Estimated by a model fitted to DFT

| Formula | Symmetry | Case | Method | Remark | Result |
|---|---|---|---|---|---|
| InGaZnO4 | P2/m | Ca on In's site next to La on Ga's site, an ordered alloy | ML-predicted HSE06 | shallow levels aren't counted | double donor level (2+/1+) above Ev 0.04 eV |
| zinc-blende CdTe | F-43m | Li_Cd–F_Te complex | ML-estimated HSE06 | - | binding energy for Fermi level at the conduction band minimum (> 0 is attractive) 0.63 eV |
| zinc-blende SZn | F-43m | Ru diffusing interstitially, 3+ charge state | ML-predicted HSE06 | - | migration barrier 1.23 eV |
| bixbyite In2O3 | Ia-3 | F_i–Be_In complex | ML-HSE06 | - | binding energy for neutral pair from neutral constituents (> 0 is attractive) 0.97 eV |
| monoclinic O2Zr | - | In_Zr–Al_Zr complex | surrogate HSE06 | - | binding energy for Fermi level at the conduction band minimum (> 0 is attractive) 0.02 eV |
| tetragonal rutile O2Sn | - | Sr_Sn–F_O complex | ML-predicted HSE06 | - | binding energy for Fermi level at the conduction band minimum (> 0 is attractive) 1.5 eV |
| 4H-CSi | - | Cr_i–Ga_Si complex | surrogate HSE06 | shallow levels aren't counted | acceptor level (0/1-) above Ev 3.05 eV |
| polar orthorhombic HfO2 | Pca2_1 | Ru diffusing interstitially, 1+ charge state | ML-predicted HSE06 | - | migration barrier 2.61 eV |
| ZB AsGa | - | V_As–Sc_Ga complex | ML-estimated HSE06 | - | binding energy for Sc_Ga⁰ + V_As¹⁻ -> (Sc_Ga-V_As)¹⁻ (> 0 is attractive) 0.63 eV |
| TiC | Fm-3m | Cu migration by the vacancy mechanism, rock-salt, on C's site, paired with a vacancy of C | ML-predicted r²SCAN | - | migration barrier 4.58 eV |
| alpha-Al2O3 | R-3c | Cu on Al's site next to Ga on O's site | estimated HSE06 | - | binding energy for Cu_Al²⁻ + Ga_O¹⁻ -> (Cu_Al-Ga_O)³⁻ (> 0 is attractive) -0.22 eV |
| zinc-blende BN | F-43m | Cr diffusing interstitially, 1+ charge state | ML-estimated r²SCAN | - | migration barrier 2.15 eV |
| hafnium zirconium oxide HfZrO4 | Pc | Co_i–V_Hf complex, alloy in an ordered configuration | ML-estimated HSE06 | shallow levels aren't counted | transition level (3-/4-) above Ev 5.08 eV |
| wurtzite GaN | - | F_i–Be_i complex | ML-predicted HSE06 | - | binding energy for Fermi level in the middle of the gap (> 0 is attractive) 1.62 eV |
| quartz-type GeO2 | - | Cr_i–Cl_O complex | ML-estimated HSE06 | shallow levels aren't counted | triple donor level (3+/2+) above Ev 2.38 eV |
| rutile TiO2 | P42/mnm | Cl on O's site next to F on O's site | estimated HSE06 | - | binding energy for Cl_O³⁺ + F_O¹⁺ -> (Cl_O-F_O)⁴⁺ (> 0 is attractive) -0.04 eV |
| 2H-MoS2 | P6_3/mmc | O_i–In_Mo complex | estimated HSE06 | - | binding energy for neutral pair from neutral constituents (> 0 is attractive) 0.04 eV |
| hexagonal La2O3 | - | N_O–C_La complex | ML-HSE06 | shallow levels aren't counted | transition level (8+/6+) above Ev 0.41 eV |
| alpha-CaF2 | - | Cr_i–I_F complex | ML-predicted HSE06 | - | binding energy for I_F⁰ + Cr_i¹⁻ -> (I_F-Cr_i)¹⁻ (> 0 is attractive) 0.7 eV |
| cubic InP | F-43m | V_In–As_In complex | surrogate HSE06 | - | binding energy for As_In¹⁺ + V_In¹⁻ -> (As_In-V_In)⁰ (> 0 is attractive) 1.37 eV |
| wurtzite AlN | P63mc | P on Al's site next to interstitial Cl | ML-predicted HSE06 | shallow levels aren't counted | transition level (1+/1-) above Ev 4.19 eV |
| zinc-blende GaSb | F-43m | Ti diffusing interstitially, 2+ charge state | ML-predicted r²SCAN | - | migration barrier 1.26 eV |
| monoclinic Ga2O3 | - | Li_Ga–La_Ga complex | ML-HSE06 | - | binding energy for Fermi level at the conduction band minimum (> 0 is attractive) 0.31 eV |
| β-N4Si3 | P6_3/m | migration of the C_N–V_N pair, neutral charge state | ML-estimated HSE06 | - | migration barrier 5.06 eV |
| Sc2O3 | Ia-3 | Br migration by the interstitial mechanism, bixbyite, charge +1 | ML-r²SCAN | - | migration barrier 1.41 eV |
| diamond-cubic Si | Fd-3m | W diffusing interstitially, 1+ charge state | ML-HSE06 | - | migration barrier 1.88 eV |
| alpha-quartz O2Si | P3_221 | N_i–F_i complex | ML-estimated HSE06 | - | binding energy for F_i¹⁻ + N_i¹⁺ -> (F_i-N_i)⁰ (> 0 is attractive) 2.6 eV |
| zinc-blende TeZn | - | F_i–Al_Zn complex | estimated HSE06 | - | binding energy for Fermi level in the middle of the gap (> 0 is attractive) 0.58 eV |
| tungstenite (S2W) | P6_3/mmc | C_i–C_i complex | surrogate HSE06 | - | binding energy for C_i⁰ + C_i⁰ -> (C_i-C_i)⁰ (> 0 is attractive) 3.91 eV |
| diamond-cubic Ge | Fd-3m | Cr_i–Sn_Ge complex | surrogate HSE06 | - | binding energy for Sn_Ge⁰ + Cr_i²⁺ -> (Sn_Ge-Cr_i)²⁺ (> 0 is attractive) 0.07 eV |
| rhombohedral AlLaO3 | R-3c | Co_i–Si_Al complex | ML-predicted HSE06 | shallow levels aren't counted | transition level (4+/3+) above Ev 0.94 eV |
| 2H-Se2W | - | Co_i–Ta_W complex | ML-estimated HSE06 | - | binding energy for Ta_W¹⁻ + Co_i¹⁺ -> (Ta_W-Co_i)⁰ (> 0 is attractive) 0.51 eV |